Compound	Space group	System	Functional	Remark	(-/0) acceptor level above the valence band [eV]
K$_{2}$PdF$_{6}$	Fm-3m	interstitial H atom	ML-DD-RSH-CAM	further charges may be stable	6.74
Y$_{2}$Si$_{2}$O$_{7}$	P2$_{1}$/m	N on the O site	ML-HSE06 hybrid DFT	further charges may be stable	2.55
KLiScGaTe$_{4}$	I-42d	Te vacancy defect	ML-DD-RSH-CAM	further charges may be stable	2.29
GaAlO$_{3}$	R32	N on the O site	ML-HSE06 hybrid DFT	further charges may be stable	2.55
BaSrZrS$_{4}$	I4mm	Sr self-interstitial	ML-HSE06 hybrid DFT	further charges may be stable	2.03
SrTe	Fm-3m	Na on Sr's site	ML-HSE06 hybrid DFT	further charges may be stable	0.12
K2Te	Fm-3m	N on Te's site	ML-HSE06 hybrid DFT	further charges may be stable	2.72
Mo2O4(As2O7)	Pnma	Ta on Mo's site	ML-HSE06 hybrid DFT	further charges may be stable	2.03